# A fitted model's guesses for possibly hypothetical materials

Sr5Ga6O14 (space group P21/c), F on O's site, in the growth that favours it most by ML-r2SCAN with HSE06 band edges (remark: further charges may be stable) => formation energy with Fermi level in mid gap 0.16 eV
Bi6CoGe11Sb12Se6 (space group P3), (0001) surface by ML-r2SCAN => adsorption energy of HCOO by r2SCAN -0.80 eV
ScZrLaOx glass (Sc:Zr:La = 51:36:13) by ML-r2SCAN+rVV10 (remark: a learned potential made the glass) => density 4.91 g/cm³
AlAs/Al0.125Ga0.875As0.875P0.125, (001) orientation, at the in-plane lattice constant of GaAs by ML-HSE06 + SOC (remark: this method failed a lab check) => hole barrier from the first layer into the second -0.47 eV
LaGaO3/Y0.5La0.5InO3, (001) orientation, at the in-plane lattice constant of BaSnO3 by an ML model of a dielectric-dependent hybrid + SOC (remark: this method failed a lab check) => electron barrier from the first layer into the second -0.27 eV
Sb10Sr11 (space group I4/mmm) by ML-r2SCAN+rVV10 => estimated band gap 0.00 eV
AgHfO5V (space group C2/c), substitutional chromium impurity at the vanadium site by ML-r2SCAN with HSE06 band edges (remark: further charges may be stable) => transition level above valence band (+1/0) 1.51 eV
BaGeO4Zn (space group P63) by ML-r2SCAN => electronic permittivity by r2SCAN 3.21
Y3Ni electrode on a-ZrO2 by ML-r2SCAN (remark: a learned potential made the glass; this method failed a lab check) => effective work function 3.58 eV
AsKO6Se (space group P-31c), neutral missing oxygen atom, O-rich regime by ML-HSE06 => formation energy 2.06 eV
BaPtO3 (space group P63mc) by ML-r2SCAN => estimated band gap 2.43 eV
CaAu5 contact to ZnTe(001) by ML-r2SCAN => interface energy -0.09 J/m²
amorphous Si67Sr25Mg8 oxide by an ML model of a learned potential => density 2.92 g/cm³
Sc8Ge5Te (space group I-4), (110) surface by ML-r2SCAN => surface energy 1.18 J/m2
amorphous Ga58Ta27Tm15 oxide by ML-r2SCAN (remark: a learned potential made the glass) => formation energy -2.64 eV/atom
LaNi2(100)/Ca2Ge(011) by ML-r2SCAN+rVV10 (remark: this method failed a lab check) => work of separation 1.73 J/m²